# Properties predicted by machine learning for real and hypothetical materials (not first-principles results)

With an ML model of a learned potential, we obtain for Si₀.₆Mg₀.₂₆Sr₀.₁₄O₁.₆ glass a mass density of 2.79 g cm⁻³.